Surrogate-model predictions

| Compound | Space group | System | Method | Remark | Result |
|---|---|---|---|---|---|
| silicon carbide (SiC) | P6₃mc | vacancy-assisted diffusion of substitutional In on Si sites, 4H, -2 charge state | estimated DFT-r2SCAN | - | migration barrier 3.72 eV |
| sapphire (alumina) | - | Sn(Al)–Oᵢ pair | ML-predicted DFT-HSE06 | - | binding energy (positive if they attract) (Fermi level at the valence band's top) -0.44 eV |
| β-silicon nitride | - | Be(Si)–Sn(Si) pair | ML-estimated DFT-HSE06 | shallow levels aren't counted | transition level above valence band (-2/-4) 5.03 eV |
| monoclinic hafnium oxide | - | Cd(Hf)–Nb(Hf) pair | estimated DFT-HSE06 | - | binding energy (positive if they attract) (Cd_Hf(-2) + Nb_Hf(-1) → Cd_Hf–Nb_Hf(-3)) -0.31 eV |
| c-silicon | - | La(Si)–Siᵢ pair | surrogate DFT-HSE06 | - | binding energy (positive if they attract) (between neutral defects) 1.6 eV |
| w-aluminum nitride | - | Ag(Al)–Br(N) pair | ML-estimated DFT-HSE06 | - | binding energy (positive if they attract) (Ag_Al(-1) + Br_N(+2) → Ag_Al–Br_N(+1)) 1.86 eV |
| α-quartz germanium dioxide | - | Mg(Ge)–Liᵢ pair | ML-estimated DFT-HSE06 | shallow levels aren't counted | transition level below conduction band (+1/0) 3.7 eV |
| IGZO (InGaZnO₄) | P2/m | La(Ga)–P(Zn) pair, ordered alloy phase | estimated DFT-HSE06 | shallow levels aren't counted | transition level above valence band (+3/+1) 2.3 eV |
| indium oxide (In₂O₃) | Ia-3 | vacancy-assisted diffusion of substitutional Cu on In sites, bixbyite, -5 charge state | estimated DFT-HSE06 | - | migration barrier 1.84 eV |
| wurtzite gallium nitride | - | Fe(Ga)–Gaᵢ pair | ML-predicted DFT-HSE06 | - | binding energy (positive if they attract) (Fe_Ga(-1) + Ga_i(+1) → Fe_Ga–Ga_i(0)) 1.95 eV |
| zinc-blende indium phosphide | - | S(P)–Coᵢ pair | ML-predicted DFT-HSE06 | - | binding energy (positive if they attract) (Fermi level at mid-gap) -0.36 eV |
| diamond-cubic germanium | - | S(Ge)–Liᵢ pair | ML-DFT-HSE06 | - | binding energy (positive if they attract) (S_Ge(0) + Li_i(+1) → S_Ge–Li_i(+1)) 0.61 eV |